Estimates, from a fitted model

Columns: ML-estimated band gap [electron-volts]; ML-estimated total thermal conductivity [W/(m K)]; ML-estimated melting temperature [kelvin]
PbP0.98Sb0.02S3 2.52, 0.77, 1034
K$_2$Dy$_2$Ti$_{2.73}$Si$_{0.27}$O$_{10}$ 3.47, 1.73, 1741
Ba$_{0.3}$Eu$_{0.001}$ZnSi$_{2.699}$O$_6$ 6.02, 2.64, 1444
Li$_3$AlGe$_{0.01}$P$_{1.99}$ 2.58, 5.4, 1486
Cd1 Ge2 N4 Sr1 2.59, 5.9, 1642
Zr0.86Ir0.14O2 2.51, 4.11, 2199
Ca1 Ni1 O2 2.73, 9.9, 2080
Sn3Te3Ir2 0.25, 7.8, 1471
Au2 Br7 Rb1 (space group Fd-3m, cubic) 1.64, 0.391, 496
Gd2Ho2Ni4Br2O11 2.68, 2.93, 1854
Nb2 Pt3 S8 1.18, 4.94, 1226
Hg3 Mo2 Na2 O12 Sn2 2.71, 1.71, 1228
GaV(SeO4)2 2.80, 2.06, 866
Cl3Fe2S9Sm5 (space group Pbcm) 1.22, 1.29, 1482
Na$_2$Ge$_{0.6}$Hf$_{1.4}$Se$_5$ 1.86, 0.69, 1130
Zn$_{0.96}$Cd$_{0.04}$Se 2.60, 7.9, 1674
Li0.1Ag0.9InO2 2.81, 4.54, 1558
Rb2PdF4 2.99, 1.44, 942
Ba$_{0.98}$Sn$_{0.02}$Nb$_2$O$_6$ (space group P2$_1$/c, monoclinic) 3.46, 1.86, 1844
TlCd$_{0.8}$Hg$_{0.2}$Cl$_3$ 3.63, 0.415, 629
Hf$_{0.46}$Ti$_{0.54}$Se$_2$ 0.28, 2.76, 1456
ZrSe1.8S0.2 1.07, 3.99, 1539
Ce0.63Gd0.37O1.9 3.20, 6.7, 2638
TlLu$_{0.8}$Er$_{0.2}$S$_2$ (space group R-3m, rhombohedral) 1.97, 1.14, 1594